Estimates, from a fitted model

Table. ML-estimated bandgap [eV].
LiNbS₁.₉₂Te₀.₀₈, 1.25
AlP₂Ag₃, 0.86
gallium barium oxide Ga₁.₉₉Ba₀.₀₁O₃, 4.92
BaMo₁₈Sn₃SbS₂₇, 0.57
Sr₄FeSb₂As₂Se₁₁, 0.93
O₀.₃Se₁.₇Zr, 1.13
Pc Ag2FeAsS4, 1.56
FeGa2.85Al0.15, 0.40
H5PbC2OBrN6, 3.22
ytterbium erbium vanadium oxide Yb₀.₉Er₀.₁VO₄, 3.75
Eu₂WCI₃N₂, 1.57
lead tin selenide Pb₀.₄Sn₀.₆Se, 0.20
cesium bismuth fluoride Cs₃Bi₂F₉, 4.78
potassium titanium silver oxide KTiAgO₃, 2.89
GaAs0.06P0.94, 2.18
potassium copper indium sulfide K₀.₈₄Cu₀.₁₆In₅S₈, 2.03
silver tantalum sulfide Ag₃TaS₄ (P4̄3m), 2.68
Sm₂Te(MgO₂)₆, 4.35
Li6EuCr2S7, 1.52
YbMg₃VCd₃Se₁₀, 1.55
silver bismuth platinum selenide AgBiPtSe₃ (P2₁2₁2₁), 0.51
strontium copper silver oxide SrCu₁.₉₉Ag₀.₀₁O₂ (I4₁/amd), 3.31
La0.56Y0.44H3, 2.23
RbTl₂AsS₄, 2.16